Estimated by a model fitted to DFT

Calculations on the P_O-Ta_Hf pair in monoclinic HfO2 with estimated HSE06 (remark: shallow levels aren't counted) yield a location of ε(0/-1) above the valence band edge of 4.82 eV.
With estimated HSE06, we obtain for substitutional Cl on the C site next to the Si monovacancy in 3C-SiC (remark: shallow levels aren't counted) a transition level above valence band (+1/0) of 1.61 eV.
Calculations on Mg at a site normally held by Hf and substitutional Ca on the Zr site on neighbouring sites in Hf0.5Zr0.5O2 in hafnia's polar orthorhombic form, with Hf and Zr in alternate (001) planes with ML-estimated HSE06 (remark: shallow levels aren't counted) yield a transition level for -2/-4 relative to the VBM of 1.82 eV.
Calculations on the Re-on-W substitution and the N_Se substitutional defect on neighbouring sites in 2H-WSe2 (space group P63/mmc) with ML-HSE06 yield a neutral-state association energy of 1.16 eV.
Calculations on S replacing O adjacent to a vanadium interstitial defect in beta-gallium sesquioxide with ML-estimated HSE (remark: shallow levels aren't counted) yield an ε(+/2+) − E_v of 3.08 eV.
Calculations on the Al_Ga-N_i complex in zinc-blende GaAs (space group F-43m) with ML-predicted HSE06 yield a fixed-charge binding energy (q = +1) of 0.33 eV.
With estimated HSE06, we obtain for the Fe_i defect immediately neighbouring the P_Zr substitutional defect in zircon, ZrSiO4 a defect-pair binding energy for P_Zr(-3) + Fe_i(0) → P_Zr–Fe_i(-3) of 2.11 eV.
With ML-estimated HSE06, we obtain for a nearest-neighbor pair of platinum replacing a germanium atom and gallium at a germanium site in diamond-cubic Ge (space group Fd-3m) a binding energy (positive if they attract) (between neutral defects) of 0.58 eV.
With ML-HSE06, we obtain for the Li_i defect in the first coordination shell of one I atom in place of a host O atom in α-Al2O3 (space group R-3c) (remark: shallow levels aren't counted) a transition level for 0/-2 relative to the VBM of 7.87 eV.
Calculations on the Sb_Ga-Ga_i complex in wurtzite GaN with ML-predicted HSE06 (remark: shallow levels aren't counted) yield a ε(+5/+3) − E_V of 1.13 eV.
Calculations on Ag on Si's site next to Fe on Si's site in diamond cubic Si (space group Fd-3m) with ML-estimated HSE06 yield a charge-neutral pair binding energy of 1.11 eV.
With surrogate HSE06, we obtain for a nearest-neighbor pair of a V_B vacancy and Ag on the B site in zinc-blende BAs a charge-neutral pair binding energy of 1.65 eV.
Calculations on W on Al's site next to interstitial Cl in wurtzite AlN with ML-HSE06 (remark: shallow levels aren't counted) yield a E(+1/0) − E_VBM of 3.13 eV.
With ML-predicted DFT-HSE06, we obtain for a Ga antisite on the Sb site adjacent to vanadium at an interstitial site in zinc blende gallium antimonide (space group F-43m, No. 216) an association energy for Ga_Sb (q = -1) + vanadiumᵢ (q = +1) → (Ga_Sb-vanadiumᵢ) (q = 0) (positive = bound) of 0.88 eV.
With surrogate HSE06, we obtain for As in place of one N atom next to a H interstitial in beta-Si3N4 (remark: shallow levels aren't counted) an energy of the +2/+1 transition above the valence band top of 0.1 eV.
With ML-estimated HSE06, we obtain for the first-neighbour pair formed by a vacancy on the In sublattice and one Fe atom in an interstitial position in In0.5Ga0.5As, with In and Ga in alternate (001) planes (the real alloy is mostly random) (remark: shallow levels aren't counted) a ε(0/-1) − E_V of 0.12 eV.